Machine-learning estimates, not calculations

Zn (0001) [P6₃/mmc]/SrMoO₄ (001) [I4₁/a] interface; estimated r²SCAN+rVV10 (remark: this method failed a lab check: work of separation); ideal work of separation (W_sep) 0.5 J m-2
PtCoO₂ (011̄2) [R3̄m]/KH (110) [Fm3̄m] interface; estimated r²SCAN+rVV10 (remark: this method failed a lab check: work of separation); ideal work of separation (W_sep) 1.3 J m-2
P4/nmm ZrSiS(001) on P21/c Ca3WO6(001); estimated r²SCAN+rVV10 (remark: this method failed a lab check: work of separation); ideal work of separation (W_sep) 0.8 J m-2
TiW (100) [Fd3̄m] [bcc (100)]/TiSi (210) [Pnma] interface; estimated r²SCAN+rVV10; ideal work of separation (W_sep) 3.3 J m-2
ZrO₂ (110) [Fm3̄m]/GeO₂ (101̄1) [P3₁21] interface; estimated r²SCAN+rVV10; ideal work of separation (W_sep) 2.1 J m-2
BaPd (010) [Cmcm]/CaCN₂ (011̄2) [R3̄m] interface; estimated r²SCAN+rVV10 (remark: this method failed a lab check: work of separation); ideal work of separation (W_sep) 0.4 J m-2
NbIr₃ (100) [Pm3̄m]/CuAl (101̄) [C2/m] interface; estimated r²SCAN+rVV10; ideal work of separation (W_sep) 5.4 J m-2
Pd (100) [Fm3̄m]/Re (101̄1) [P6₃/mmc] interface; estimated r²SCAN+rVV10; ideal work of separation (W_sep) 5.1 J m-2
interface between CoAl (110) and Nb₂C (011̄1); estimated r²SCAN+rVV10 (remark: this method has passed no lab check, and failed one on pairs that react); separation work 3.6 J m-2
Pr₂O₂S (0001) [P3̄m1]/HgF₂ (111) [Fm3̄m] interface; estimated r²SCAN+rVV10; ideal work of separation (W_sep) 1.8 J m-2
TaS₃ (102̄) [P2₁/m]/CdTe (100) [F4̄3m] interface; estimated r²SCAN+rVV10 (remark: this method failed a lab check: work of separation); ideal work of separation (W_sep) 0.2 J m-2
PrCd (110) [Pm3̄m]/ZrIr₃ (111) [Pm3̄m] interface; estimated r²SCAN+rVV10; ideal work of separation (W_sep) 3.4 J m-2
SrUO₄ (011̄2) [R3̄m]/CaI₂ (0001) [P3̄m1] interface; estimated r²SCAN+rVV10; ideal work of separation (W_sep) 0.2 J m-2
CoPt (100) [P4/mmm]/BN (100) [F4̄3m] interface; estimated r²SCAN+rVV10 (remark: this method failed a lab check: work of separation); ideal work of separation (W_sep) 4.4 J m-2
BaNiO₃ (112̄0) [P6₃/mmc]/SiO₂ (001) [I4̄2d] interface; estimated r²SCAN+rVV10; ideal work of separation (W_sep) 2.5 J m-2
InBO₃ (101̄4) [R3̄c]/SiO₂ (100) [I4̄2d] interface; estimated r²SCAN+rVV10; ideal work of separation (W_sep) 2.1 J m-2
CuAl₂ (101) [I4/mcm]/CaAg (001) [Cmcm] interface; estimated r²SCAN+rVV10; ideal work of separation (W_sep) 1.9 J m-2
Yb (100) [Fm3̄m]/AlGaN₂ (100) [Pmc2₁] [wurtzite (11-20)] interface; estimated r²SCAN+rVV10 (remark: this method failed a lab check: work of separation); ideal work of separation (W_sep) 2.2 J m-2
KCuO₂ (010) [Cmcm]/GaN (101̄0) [P6₃mc] interface; estimated r²SCAN+rVV10; ideal work of separation (W_sep) 0.5 J m-2
CuAlTe₂ (103) [I4̄2d]/NaScO₂ (0001) [R3̄m] interface; estimated r²SCAN+rVV10; ideal work of separation (W_sep) 0.6 J m-2
Co(0001) on YAlO3(001) (orthorhombic perovskite structure); estimated r²SCAN+rVV10 (remark: this method failed a lab check: a work of adhesion's change between two substrates); separation work 1.6 J m-2
BaF₂ (111) [Fm3̄m]/BN (111)A [F4̄3m] interface; estimated r²SCAN+rVV10; ideal work of separation (W_sep) 0.9 J m-2
TiGa₃ (001) [I4/mmm]/LaCuOSe (102) [P4/nmm] interface; estimated r²SCAN+rVV10 (remark: this method failed a lab check: work of separation); ideal work of separation (W_sep) 1.4 J m-2
Cu (110) [Fm3̄m]/V₃B₂ (110) [P4/mbm] interface; estimated r²SCAN+rVV10; ideal work of separation (W_sep) 4.4 J m-2